Surrogate-model predictions

We ran ML-r2SCAN+rVV10 on GaAs(110) deposited on perovskite CaSnO3(010) and found that its W_sep is 0.92 J/m2.
We ran ML-r2SCAN+rVV10 on TmIn3(100) deposited on Ti2O(01-11) and found that its W_sep is 2.32 J/m2.
We ran ML-r2SCAN+rVV10 on hexagonal Si3N4(10-10) deposited on BAs(110) and found that its W_sep is 1.62 J/m2.
When Ag2BaGeS4(100) deposited on PbI2(0001) [4H polytype] is calculated with ML-r2SCAN+rVV10, the W_sep is 0.2 J/m2.
When Ti2O(0001) deposited on SiO2(100) (I-42d) is calculated with ML-r2SCAN+rVV10 (remark: this method failed a lab check: work of separation), the W_sep is 3.47 J/m2.
When MgAu(100) deposited on SiGe(110) is calculated with ML-r2SCAN+rVV10 (remark: this method failed a lab check: work of separation), the W_sep is 2.03 J/m2.
When I-4 Ni3P(110) on P63/mmc Sm(0001) is calculated with ML-r2SCAN+rVV10, the W_sep is 3.16 J/m2.
We ran ML-r2SCAN+rVV10 on Pm-3m PdCu3(110) on Pm-3m NbO(110) and found that its W_sep is 2.56 J/m2.
When P63/mmc AlTi4N3(0001) on Pnma LaBO3(101) is calculated with ML-r2SCAN+rVV10 (remark: this method failed a lab check: work of separation), the W_sep is 1.48 J/m2.
When Cr3Si(100) deposited on SrAgP(10-14) is calculated with ML-r2SCAN+rVV10 (remark: this method failed a lab check: work of separation), the W_sep is 1.94 J/m2.
We ran ML-r2SCAN+rVV10 on TmIn3(100) deposited on V3S(110) and found that its W_sep is 2.41 J/m2.
When RuAl(110)/WSi-terminated W5Si3(110) is calculated with ML-r2SCAN+rVV10 (remark: this method has passed no lab check, and failed one on pairs that react), the W_sep is 4.78 J/m2.
We ran ML-r2SCAN+rVV10 on MgSe2(110) deposited on MgH2(110) and found that its W_sep is 0.98 J/m2.
When Pb(100) deposited on NiAl(110) is calculated with ML-r2SCAN+rVV10, the W_sep is 1.55 J/m2.
When Mg(0001) deposited on Ru(0001) is calculated with ML-r2SCAN+rVV10, the W_sep is 2.99 J/m2.
We ran ML-r2SCAN+rVV10 on P6/mmm ScB2(10-11) on R-3m La2GeI2(0001) (remark: this method failed a lab check: work of separation) and found that its W_sep is 0.46 J/m2.